Learned estimates of DFT results for real and hypothetical materials.

ML-r2SCAN with HSE06 band edges run on KSrBO3 [P63/mmc, #194], N_{O} defect, Δμ at the growth limit of lowest defect ΔHf (remark: further charges may be stable) finished: formation energy with Fermi level in mid gap = 1.76 eV
ML-r2SCAN+rVV10 run on SiC:H glass (39 at.% Si, 40 at.% C and 21 at.% H, 2.563 g/cc) (remark: a learned potential made the glass) finished: Young's modulus = 232 GPa
ML-r²SCAN run on Y2Co2Sn [R-3m, #166] finished: shear modulus = 40.7 GPa
ML-r2SCAN with HSE06's shift run on Si17.6Al12.3Li11O59.1 glass (remark: a learned potential made the glass; this method failed a lab check) finished: estimated Tauc gap = 6.43 eV
ML-r2SCAN with HSE06 band edges run on AlZnAsO [P4/nmm, #129], Ni_{Zn} defect, Δμ at the growth limit of lowest defect ΔHf (remark: further charges may be stable) finished: formation energy with Fermi level in mid gap = 0.72 eV
ML-r²SCAN run on Cu4ZnAl [Pmmn, #59] finished: plasma frequency = 8.30 eV
ML-r2SCAN+rVV10 run on (100)-oriented Rb3SbSe3 surface [P213, #198] finished: surface energy = 0.27 J/m2
ML-HSE06+SOC run on GaAs0.875P0.125/GaAs0.5625P0.4375 on GaAs(110) (remark: this method failed a lab check) finished: electron barrier from the first layer into the second = 0.11 eV
ML-r²SCAN run on (010)-oriented IrNiGa2 surface [Cmcm, #63] finished: adsorption energy of H by r2SCAN = -0.33 eV
ML-r²SCAN run on FeCrB glass (atomic ratio Fe:Cr:B = 60:6:34) (remark: a learned potential made the glass) finished: density = 7.01 g/cm³
ML-r2SCAN+rVV10 with HSE06 band edges run on Ti5Al2C3 (0001) (R-3m) contact on KMgF3 (100) (Pm-3m) (remark: this method failed a lab check) finished: electron barrier = 2.61 eV
ML-r2SCAN+rVV10 run on amorphous La63S22Ga10Sn5 oxide (remark: a learned potential made the glass) finished: formation energy = -3.15 eV/atom
ML-GGA-PBEsol run on Ti2CH [P3m1, #156] finished: resistivity at 300 K = 19.7 μΩ cm
ML-r²SCAN run on Ag3Pd [Pm-3m, #221], neutral V_{Ag} defect, μ_Ag at the Ag-rich limit finished: formation energy = 1.00 eV
ML-r2SCAN with HSE06 band edges run on HfGa2 on Ge(111) (remark: this method failed a lab check) finished: electron barrier = 0.48 eV
ML-r2SCAN+U run on AlTi2O4 [I-4, #82] finished: shear modulus = 78 GPa